Si (111)/ZrIr3 interface, with S segregated at the interface; ML-r²SCAN with HSE06 band edges (remark: this method failed a lab check); φBn: 0.51 eV
In2ZnAg2S5 in Cm, H_i defect; ML-r²SCAN with HSE06 band edges (remark: further charges may be stable); E(+1/0) - E_VBM: 1.22 eV
amorphous TiO0.898N0.735; ML-r²SCAN+rVV10 (remark: a learned potential made the glass); formation energy: -2.37 eV/atom
Ca2Cs3I2Br5 in P2_1/c; ML-HSE06; estimated Eg: 5.25 eV
MgTe2 (magnesium ditelluride) in Pa-3, (100) slab; an ML model of the study of adsorption in HSE06+D4 (starting from r²SCAN+rVV10's structures); HSE06-D4 Ead of H: 0.84 eV
Sn3Ni2Sc2 in Cmcm; ML-r²SCAN; unscreened plasma frequency: 2.60 eV
Ag2ZnCl8 in P21/c; ML-HSE06; high-frequency dielectric constant ε∞: 4.04
Sn7Zn12Ca2 in P-3; ML-HSE06; estimated Eg: 0.00 eV
WTiB4 in Immm; ML-r²SCAN; estimated Eg: 0.00 eV
Rb3In9Te5Se10 in C2/c; ML-r²SCAN+rVV10; bulk elastic modulus: 20.0 GPa
C2H7CuO8P in P2_1/c, (010) slab, from the bulk band edges; ML-r²SCAN+U+rVV10; ionization energy: 6.48 eV
Sc2Y2S3 in Pc; ML-r²SCAN+D4; bulk elastic modulus: 87 GPa
columbite MgNb2O6 (100) with an antifluorite K2S (110) overlayer; ML-r²SCAN+rVV10 with HSE06 band edges; valence band step from the substrate to the film: 2.48 eV
VTlK2Se4 in I-42m; ML-HSE06; estimated Eg: 2.05 eV
Ti2Ba2Rb3KO10 in P6_3mc; ML-r²SCAN (remark: without LO-TO splitting); highest phonon wavenumber at q = 0 (without LO–TO splitting): 945 cm-1
Ni3Rh2Si in Pmm2; ML-r²SCAN; estimated Eg: 0.00 eV
film of hexagonal YGa2 (0001) on cubic AlSb (110); ML-r²SCAN+rVV10 with HSE06 band edges (remark: this method failed a lab check); φBn: 0.93 eV
Ac2MgZrTe6 in P21/c; ML-r²SCAN+rVV10; bulk elastic modulus: 48.2 GPa
SnBi3Te4 in Pm-3m, tellurium diffusion via vacancies, ion charge: -2, path: the easiest; ML-r²SCAN+rVV10 on a learned potential's paths; Em: 0.92 eV
Ga7ScN8 in Cm, Al_N defect; ML-r²SCAN with HSE06 band edges (remark: further charges may be stable); E(0/−1) - E_VBM: 2.77 eV
Sr8PoSn3O16 in P2/m; ML-r²SCAN; bulk elastic modulus: 118 GPa
Ga3CaMg in Cmcm; ML-r²SCAN; bulk elastic modulus: 54 GPa
amorphous Ge18As27Se26S29; ML-r²SCAN+rVV10 (remark: a learned potential made the glass); volumetric mass density: 3.71 g/cc
ZrMgN2 in I4_1/amd, Nb_Zr defect; ML-r²SCAN with HSE06 band edges (remark: further charges may be stable); E(0/−1) - E_VBM: 1.91 eV